Estimated by a model fitted to DFT

## monoclinic ZrO2 [P21/c], Ta on Zr's site next to Ti on Zr's site
surrogate HSE06 results
remark: shallow levels aren't counted
transition level above valence band (-1/-2): 5.14 eV

## monoclinic HfO2, Cd_Hf-N_O pair
ML-predicted HSE06 results
remark: shallow levels aren't counted
ε(+4/+3) referenced to the valence band edge: 0.26 eV

## zinc-blende InP, Mg-on-In substitution in the first coordination shell of I substituting for P
ML-estimated HSE06 results
binding energy for I_P(+2) + Mg_In(-1) → I_P–Mg_In(+1): 0.92 eV

## wurtzite GaN [P63mc], Si_N-Sr_Ga pair
surrogate HSE06 results
binding energy with pair and constituents neutral: 1.25 eV

## β-Ga2O3, one Sn atom in place of a host Ga atom paired with K at a site normally held by Ga at nearest-neighbour distance
ML-predicted HSE06 results
remark: shallow levels aren't counted
+2/+1 level relative to the VBM: 0.41 eV

## α-quartz SiO2, nearest-neighbor pair of scandium substituting for silicon and cadmium on the silicon site
ML-estimated HSE06 results
binding energy (positive if they attract) (Cd_Si(0) + Sc_Si(-1) → Cd_Si–Sc_Si(-1)): 1.08 eV

## 4H-SiC, B_Si-Be_C pair
ML-HSE06 results
binding energy, neutral complex from neutral partners: 2.02 eV

## beta-Si3N4, Ga on Si's site next to interstitial Fe
ML-estimated HSE06 results
remark: shallow levels aren't counted
position of the 0/-1 level above the VBM: 3.83 eV

## diamond, Te_C-H_i complex
ML-estimated HSE06 results
remark: shallow levels aren't counted
thermodynamic +1/0 level above the valence band: 4.4 eV

## diamond-cubic Ge, Fe atom at an interstitial site next to a Ni interstitial
ML-estimated HSE06 results
remark: shallow levels aren't counted
transition level for +1/0 relative to the VBM: 0.46 eV

## α-Al2O3, La_Al-Cu_i complex
ML-HSE06 results
binding energy for E_F pinned at the conduction band's bottom: 0.76 eV

## tetragonal rutile SnO2, magnesium atom occupying a tin site next to a zirconium atom occupying a tin site
ML-predicted HSE06 results
pair binding energy (Mg_Sn(-1) + Zr_Sn(0) → Mg_Sn–Zr_Sn(-1)): 0.48 eV

## Si-I, As_Si-Cu_i complex
ML-estimated HSE06 results
binding energy (positive if they attract) (between neutral defects): 0.43 eV

## GaP [F-43m], vacancy-mediated Zr diffusion, zinc-blende, on Ga's site, paired with a vacancy of Ga, charge -2
ML-predicted r2SCAN results
rate-limiting migration barrier: 2.15 eV

## HfZrO4 [Pc], first-neighbour pair formed by C occupying one O site and F at an interstitial site, an ordered alloy
ML-HSE06 results
binding energy (positive if they attract) (Fermi level at mid-gap): 1.91 eV

## zinc-blende ZnSe [F-43m], Sr occupying one Zn site in the first coordination shell of Si substituting for Zn
ML-HSE06 results
remark: shallow levels aren't counted
thermodynamic charge transition level (+2/0) from the valence band: 1.99 eV

## wurtzite AlN, interstitial N adjacent to the Cl_i defect
ML-predicted HSE06 results
remark: shallow levels aren't counted
position of the -2/-4 level above the VBM: 5.31 eV

## bixbyite Y2O3, Cd substituting for Y beside B on the Y site
ML-estimated HSE06 results
remark: shallow levels aren't counted
transition level above valence band (-2/-3): 5.29 eV

## GeO2, interstitial Cr atoms in the 0 charge state, α-quartz
ML-HSE06 results
migration energy: 0.99 eV

## crystalline InGaZnO4, with Ga and Zn ordered in rows, complex of Al replacing an In atom and a Ga vacancy
ML-HSE06 results
binding energy (positive if they attract) (Al_In(0) + v_Ga(-2) → Al_In–v_Ga(-2)): 0.18 eV

## Si2N2O [Cmc21], Ga atom occupying a Si site next to Ti at a Si site
ML-HSE06 results
remark: shallow levels aren't counted
(-2/-3) level measured from the valence band maximum: 6.61 eV

## rutile (TiO2), nearest-neighbor pair of Ca substituting for Ti and an As atom occupying a Ti site
ML-estimated HSE06 results
defect-pair binding energy for As_Ti(+1) + Ca_Ti(-2) → As_Ti–Ca_Ti(-1): 0.29 eV

## LiTaO3, +3 state of In interstitial, rhombohedral
surrogate r2SCAN results
activation energy for migration: 2.11 eV

## In0.5Ga0.5As, with In and Ga in alternate (001) planes (the real alloy is mostly random), Mn interstitial with the B_In substitutional defect as its nearest neighbour
ML-HSE06 results
binding energy evaluated at the conduction band's bottom: 0.31 eV

## tetragonal SrTiO3 [I4/mcm], Al_Sr-F_i complex
ML-HSE06 results
defect-pair binding energy for Al_Sr(+1) + F_i(+1) → Al_Sr–F_i(+2): 0.3 eV

## zinc-blende ZnS, K at a Zn site paired with interstitial C
ML-estimated HSE06 results
binding energy (positive if they attract) (K_Zn(-1) + C_i(0) → K_Zn–C_i(-1)): 0.6 eV

## hafnon, HfSiO4, vacant Si site as a nearest neighbour of the V_O defect
ML-estimated HSE06 results
remark: shallow levels aren't counted
-3/-4 thermodynamic level (from VBM): 5.72 eV

## zinc-blende GaAs [F-43m], one Ge atom in place of a host Ga atom and the Mo-on-Ga substitution side by side
ML-predicted HSE06 results
binding energy for all-neutral constituents: 0.48 eV